* La2(C4O4)(SeO4)2·4H2O in P2_1/c: ML-r2SCAN+rVV10 CBM effective mass 9.9 mₑ
* Be6BPO4N4 in Pnma: ML-r²SCAN bulk modulus 249 GPa